These calculated values have been blurred a little, so none is exact.

Applied to a PtSSe/PtTe2 van der Waals heterostructure, approximate r2SCAN+rVV10 with HSE06 band edges gives the electron barrier from the lower sheet into the upper as -0.29 eV.
The table lists the approximate r2SCAN+rVV10 with HSE06 band edges electron barrier from the lower sheet into the upper for a HfNBr/GaGeTe van der Waals heterostructure as about -0.28 eV.
Based on approximate r2SCAN+rVV10 with HSE06 band edges, the electron barrier from the lower sheet into the upper for a MoSe2/MoSi2N4 van der Waals heterostructure is estimated at about -0.10 eV.
Turning to MgAl2Se4 on MoTeS, the approximate r2SCAN+rVV10 with HSE06 band edges electron barrier from the lower sheet into the upper amounts to about 1.61 eV.
With the approximate r2SCAN+rVV10 with HSE06 band edges functional, the electron barrier from the lower sheet into the upper for an AlOCl/PdS2 van der Waals heterostructure works out to about 2.22 eV.
With approximate r2SCAN+rVV10 with HSE06 band edges, the electron barrier from the lower sheet into the upper for BiOCl on ScOBr is about -1.8 eV.
Here the electron barrier from the lower sheet into the upper for a MoSSe/antimonene van der Waals heterostructure is given by approximate r2SCAN+rVV10 with HSE06 band edges as -0.47 eV.
Property: electron barrier from the lower sheet into the upper; system: a MoSeTe/PdSe2 van der Waals heterostructure; approximate r2SCAN+rVV10 with HSE06 band edges value: 0.38 eV.
With approximate r2SCAN+rVV10 with HSE06 band edges, the electron barrier from the lower sheet into the upper for ZrNI on MoSi2N4 is about -0.60 eV.
According to approximate r2SCAN+rVV10 with HSE06 band edges, the electron barrier from the lower sheet into the upper for a MoTe2/GeSe van der Waals heterostructure equals -0.7 eV.
The entry for ZrS2 on PtSeTe (remark: unreliable, as it has next to no gap) records the approximate r2SCAN+rVV10 with HSE06 band edges electron barrier from the lower sheet into the upper as about -0.98 eV.
In the approximate r2SCAN+rVV10 with HSE06 band edges description of a Mg(OH)2/MoSe2 van der Waals heterostructure, the electron barrier from the lower sheet into the upper is about 2.81 eV.
The short answer is that the approximate r2SCAN+rVV10 with HSE06 band edges electron barrier from the lower sheet into the upper for a HfSeS/MoSi2N4 van der Waals heterostructure is about -1.3 eV.
For a SnO/phosphorene van der Waals heterostructure, the electron barrier from the lower sheet into the upper at the approximate r2SCAN+rVV10 with HSE06 band edges level of theory is 1.5 eV.
For the electron barrier from the lower sheet into the upper of a MgCl2/WSi2N4 van der Waals heterostructure, approximate r2SCAN+rVV10 with HSE06 band edges yields about 1.4 eV.
